Estimated by a model fitted to DFT

- AlN, (W_Al–Na_i) defect complex: ML-HSE06 binding energy of the complex (isolated defects minus complex) for Fermi level at the conduction band minimum 1.99 eV
- bixbyite In2O3 (space group No. 206), (C_i–K_i) defect complex: estimated HSE06 (remark: shallow levels aren't counted) trap level Et − Ev (+5/+3) 1.38 eV
- 4H-SiC, diffusion of the Ru_Si-Va_Si complex, doubly negative: ML-r2SCAN migration barrier 3.69 eV
- θ-Al2O3, (S_O–Va_O) defect complex: estimated HSE06 binding energy of the complex (isolated defects minus complex) for (S_O–Va_O)•••• from S_O•• + Va_O•• -1.35 eV
- Ge, complex formed by arsenic on a lattice site and a vanadium interstitial defect: ML-predicted HSE06 (remark: shallow levels aren't counted) trap level Et − Ev (+1/0) 0.54 eV
- GeO2 (space group P3121), Cr migration by the interstitial mechanism, α-quartz, charge +1: ML-predicted HSE06 migration barrier 0.32 eV
- monoclinic ZrO2 (space group P21/c), F on O's site next to In on Zr's site: ML-estimated HSE06 binding energy of the complex (isolated defects minus complex) for neutral pair from neutral constituents 4.96 eV
- GaN (space group P63mc), Mo migration by the interstitial mechanism, wurtzite, charge +1: ML-predicted HSE06 migration barrier 1.31 eV
- C (space group Fd-3m), Al on C's site next to Bi on C's site: surrogate HSE06 binding energy of the complex (isolated defects minus complex) for (Al_C–Bi_C)′ from Al_C′ + Bi_C× 0.17 eV
- monoclinic HfO2 (space group P21/c), interstitial Co next to interstitial Co: estimated HSE06 binding energy of the complex (isolated defects minus complex) for (Co_i–Co_i)•••• from Co_i•• + Co_i•• -0.71 eV
- monoclinic HfZrO4 (space group No. 7), (Cu_Hf–Na_Hf) defect complex, ordered mixed crystal: surrogate HSE06 binding energy of the complex (isolated defects minus complex) for (Cu_Hf–Na_Hf)′ from Cu_Hf′ + Na_Hf× 1.32 eV
- β-Ga2O3, (Va_Ga–K_i) defect complex: ML-estimated HSE06 binding energy of the complex (isolated defects minus complex) for (Va_Ga–K_i)′′ from Va_Ga′′′ + K_i• 2.67 eV